Q: What does ML-r2SCAN give for the (110) IrMg₇NbNi₁₆Si₁₄ surface (Pmmm)?
A: The specific surface energy is 1.57 J m-2.

Task: estimate the ML-r2SCAN result for the (012) Mo₁₉Pt₅ surface (Pmmm).
Answer: specific surface energy 2.93 J m-2